# Neural-network predictions (not first-principles results)

When amorphous Al49As47Mg4 oxide is calculated with an ML model of a learned potential, the density is 3.29 g/cm³. When Ge(110) with a Ti<sub>2</sub>AlC overlayer is calculated with ML-r2SCAN, the interface energy is -0.22 J/m².